At the ML-r2SCAN shifted to the HSE06 gap level, La2(SO4)3 [P-1] shows a Abbe number of 76. At the ML-r2SCAN+rVV10 shifted to the HSE06 gap level, Cs2Li2SeS [Amm2] shows a Abbe number of 16.3. At the ML-r2SCAN shifted to the HSE06 gap level, Sr2La2ZnTi3O12 [P2_1/c] shows a Abbe number of 23.9. According to ML-r2SCAN shifted to the HSE06 gap+SOC, SbAlTeO6 [P-31c] has a Abbe number of 12.7. At the ML-r2SCAN+rVV10 shifted to the HSE06 gap level, C12H22N2O3Re [Pc] shows a Abbe number of 31.2. At the ML-r2SCAN shifted to the HSE06 gap+SOC level, Sc3AlF12 [P-1] shows a Abbe number of 81. At the ML-r2SCAN shifted to the HSE06 gap level, Mg2ZrSnO6 [R3] shows a Abbe number of 43.6. At the ML-r2SCAN shifted to the HSE06 gap level, InF3 [Fd-3m] shows a Abbe number of 71. At the ML-r2SCAN shifted to the HSE06 gap+SOC level, Rb8Sn4HgBr10Cl6 [Cmmm] shows a Abbe number of 7.4. At the ML-r2SCAN shifted to the HSE06 gap level, Hg2SrV2O8 [R3m] shows a Abbe number of 20.6. At the ML-r2SCAN+rVV10 shifted to the HSE06 gap level, Rb2LiTlCl6 [P21/c] shows a Abbe number of 17.5. According to ML-r2SCAN+rVV10 shifted to the HSE06 gap, C4H10SeGe [P2_1/c] has a Abbe number of 32.1.